Within an ML model of a dielectric-dependent hybrid + spin-orbit coupling, AgTa0.25Nb0.75O3/BaHf0.25Sn0.75O3 on Ba0.5Pb0.5TiO3(001) (remark: this method failed a lab check) is found to have a conduction band step from the first layer to the second layer of 1.4 eV.
Within ML-r2SCAN, C1 W5 [R-3m] is found to have a bulk modulus of 326 GPa.
Within ML-r2SCAN, the (20-1) surface of Ca2Ce3O8 [C2/m] (from the bulk band edges) is found to have an IP of 5.9 eV.
Within ML-HSE06 + spin-orbit coupling, the gallium antimonide/In0.125Ga0.875Sb interface, pseudomorphic on In0.125Al0.875Sb(001) (remark: this method failed a lab check) is found to have a valence band step from the second layer to the first layer of 0.0 eV.
Co1 O6 Pb1 V2 [Pnnm] was studied in ML-r2SCAN+U, with HSE06's ε∞, where its ε(0) equals 22.
Within ML-r2SCAN+rVV10, melt-quenched amorphous Ge–Si–Sb–Se (28 at.% Ge, 21 at.% Si, 19 at.% Sb and 32 at.% Se) (remark: a learned potential made the glass) is found to have a ΔEf of 0.0 eV per atom.
the aluminum(111)/strontium fluoride (111) interface was studied in ML-r2SCAN+rVV10 with HSE06 band edges, where its electron Schottky barrier equals 2.4 eV.
Within ML-r2SCAN+rVV10 with HSE06 band edges, BaSiN2(010) [Cmce]/zinc oxide (10-10) [P63mc] is found to have a valence band step from the substrate to the film of 2.0 eV.